Surrogate-model predictions for real and hypothetical materials (not first-principles results):

compound & space group & case & method & remark & result \\
\hline
Ca–Sb–Te–Se glass (23 at.% Ca, 36 at.% Sb, 11 at.% Te and 30 at.% Se) & - & - & ML-r2SCAN+rVV10 & a learned potential made the glass & mass density (ρ) 4.97 g/cm^3 \\
Nb$_6$Fe & R$\bar{3}$ & (10$\bar{1}$0)-oriented surface & ML-r²SCAN & - & specific surface energy 2.43 J m-2 \\